compound & space group & functional & E$_{onset}$ (direct absorption, α = 10/μm) [eV] \\
\hline
CaInVF$_{6}$ & P312 & ML-r²SCAN+U shifted to the HSE06 gap & 4.9 \\
YHo$_{3}$Se$_{6}$ & P2$_{1}$/m & ML-r²SCAN shifted to the HSE06 gap & 3.1 \\